Surrogate-model predictions

compound & functional & remark & W_sep [J/m^2] \\
\hline
tetragonal In (110) on a cubic Al (111) substrate & estimated r2SCAN+rVV10 & - & 1.22 \\
O-terminated delafossite-type PdCoO2 (0001) with a Sc (0001) overlayer & estimated r2SCAN+rVV10 & this method has passed no lab check, and failed one on pairs that react & 6.62 \\